Predictions of a model fitted to DFT for possibly hypothetical materials.

According to ML-r2SCAN+U, CoCa2AsO6 [#11] has a Poisson's coefficient ν of 0.272.
At the ML-DFT-r2SCAN level, Ta5ZrN5 [#12] shows a Poisson's coefficient ν of 0.279.
According to ML-DFT-r2SCAN, Ru2Cu2Ga4Zr [#10] has a Poisson's coefficient ν of 0.310.
At the ML-DFT-r2SCAN level, InY2As [#166] shows a Poisson's coefficient ν of 0.272.
At the ML-r2SCAN+rVV10 level, ZnSiSbAs [#24] shows a Poisson's coefficient ν of 0.246.
At the ML-DFT-r2SCAN level, V3Ti3B4 [#38] shows a Poisson's coefficient ν of 0.196.
According to ML-DFT-r2SCAN, Ag2FeIn10Mn [#6] has a Poisson's coefficient ν of 0.339.
According to ML-DFT-r2SCAN, CoPd4Y [#12] has a Poisson's coefficient ν of 0.354.
According to ML-DFT-r2SCAN, K2Cu3Se4O12 [#2] has a Poisson's coefficient ν of 0.270.
According to ML-DFT-r2SCAN, InPdSr4 [#15] has a Poisson's coefficient ν of 0.300.
At the ML-DFT-r2SCAN level, AuSr2Si3 [#69] shows a Poisson's coefficient ν of 0.202.
According to ML-DFT-r2SCAN, Ti2Ni9Zn [#123] has a Poisson's coefficient ν of 0.294.
According to ML-DFT-r2SCAN, AgGa4Pd [#216] has a Poisson's coefficient ν of 0.384.
At the ML-DFT-r2SCAN level, SnPd2La [#62] shows a Poisson's coefficient ν of 0.373.
At the ML-DFT-r2SCAN level, BiMoHf2 [#115] shows a Poisson's coefficient ν of 0.337.
At the ML-DFT-r2SCAN level, Ni2GaInO5 [#33] shows a Poisson's coefficient ν of 0.326.